# Learned estimates of DFT results for materials that may not exist (not simulated directly)

ML-r²SCAN run on Co6Si6Zr5 in Im-3m, cubic (remark: without LO-TO splitting) finished: top zone-centre optical mode = 407 cm-1
ML-r2SCAN+rVV10 run on As2Ba2Ge2O in I4/mmm, tetragonal (remark: without LO-TO splitting) finished: top zone-centre optical mode = 387 cm-1
ML-r2SCAN+rVV10 run on F7NbSc in C2/m, monoclinic (remark: without LO-TO splitting) finished: top zone-centre optical mode = 677 cm-1
ML-r²SCAN run on K2AuH3 in C2/c (remark: without LO-TO splitting) finished: top zone-centre optical mode = 1880 cm-1
ML-r²SCAN run on KVO2(SeO4) in P212121 (remark: without LO-TO splitting) finished: top zone-centre optical mode = 1034 cm-1
ML-PBE0 run on F5RbZr in P-1, triclinic (remark: without LO-TO splitting) finished: top zone-centre optical mode = 604 cm-1
ML-r2SCAN+rVV10 run on AsCdInS in R3m, rhombohedral (remark: without LO-TO splitting) finished: top zone-centre optical mode = 280 cm-1
ML-r2SCAN+rVV10 run on CaINSr in R-3m, rhombohedral (remark: without LO-TO splitting) finished: top zone-centre optical mode = 434 cm-1
ML-r2SCAN+rVV10 run on GaI3K in R3m, rhombohedral (remark: without LO-TO splitting) finished: top zone-centre optical mode = 212 cm-1
ML-r2SCAN+rVV10 run on Cu2S7W in P42/nmc, tetragonal (remark: without LO-TO splitting) finished: top zone-centre optical mode = 538 cm-1
ML-r²SCAN run on C3Ge9Mo3N10Sb4 in R3m, rhombohedral (remark: without LO-TO splitting) finished: top zone-centre optical mode = 1224 cm-1
ML-r2SCAN+rVV10 run on Br7Cs2PbSc in P1, triclinic (remark: without LO-TO splitting) finished: top zone-centre optical mode = 253 cm-1